Surrogate-model predictions for possibly hypothetical materials:

Calculations on Mo₂NH [#156] with ML-r2SCAN+rVV10 yield a formation energy from the elements of -0.4 eV/atom. Calculations on KGaSe2 [I-42d] with ML-HSE06+D3 yield an estimated electronic band gap of 2.9 eV. With ML-r2SCAN+rVV10, we obtain for the (10-2) surface of Ba3As2S8 [P21/c] a VBM depth below vacuum of 5.1 eV. Calculations on the junction between In₀.₅Al₀.₅P and GaP₀.₆₈₇₅Sb₀.₃₁₂₅, pseudomorphic on Ge(110) with ML-HSE06+SOC (remark: this method failed a lab check) yield a conduction band offset of GaP₀.₆₈₇₅Sb₀.₃₁₂₅ with respect to In₀.₅Al₀.₅P of 0.2 eV. Calculations on amorphous Hf₂₀.₁Al₁₈.₆O₄₇.₈N₁₃.₅ with ML-r2SCAN+rVV10 (remark: a learned potential made the glass) yield a ρ of 7.1 g/cm^3. Calculations on amorphous Si₂₃.₇Al₁₃.₇Hf₂.₈O₃₂.₃N₂₇.₅ with ML-r2SCAN+rVV10 (remark: a learned potential made the glass) yield a ρ of 3.5 g/cm^3. With an ML model of the study of adsorption in HSE06 (starting from r2SCAN+rVV10's structures), we obtain for the (331) facet of Heusler Co₂TiGa an Ead of O using HSE06 of -1.7 eV. With ML-r2SCAN+rVV10 with HSE06 band edges, we obtain for the NiAl (110)–HfSe₂ monolayer interface (remark: this method failed a lab check) a ΦBn of 0.2 eV.